Values estimated by a neural network for materials that may not exist (not simulated directly)

CaV$_5$CdTe$_2$S$_6$ in No. 2; ML-hybrid DFT (HSE06); estimated band gap E$_g$ 0.8 eV